Properties predicted by machine learning for possibly hypothetical materials

Formula  Space group  Theory  Room-temperature resistivity [micro-ohm cm]
Ca6Mg2O  Fm-3m  ML-r2SCAN  23.7
GaSi₅ (gallium silicide)  P4̄3m  ML-PBEsol + SOC  28.9
intermetallic Tl₇LiFe  P6̄m2  ML-r2SCAN  64
PrCu₂Ge₂ (praseodymium copper germanide)  I4/mmm  ML-r2SCAN  13.3
intermetallic Mg₃Al₄  R3̄m  ML-r2SCAN  6.9
C3Pd  Pm-3n  ML-r2SCAN  23.3
Ca₃Ge₂ (calcium germanide)  P4/mbm  ML-r2SCAN  76
Pd₅P₃ (palladium phosphide)  Pnma  ML-PBEsol  86
ZnTi₃N (zinc titanium nitride)  Pm3̄m  ML-r2SCAN  45.8
Ca₂Pt₆B (calcium platinum boride)  Fm3̄m  ML-r2SCAN  14.4
Ba₄AuN (barium gold nitride)  Cmcm  ML-r2SCAN  106
TeAlB  Cmcm  ML-r2SCAN  30.5
intermetallic CaYZn₂Al₂  P3̄m1  ML-r2SCAN  24.9
Mg2Al6Ag3  P1  ML-r2SCAN  14.1
Ba16Pd4Rh3Au9  I4/mmm  ML-PBEsol  49
Ca6PdZn2  Immm  ML-r2SCAN  44.4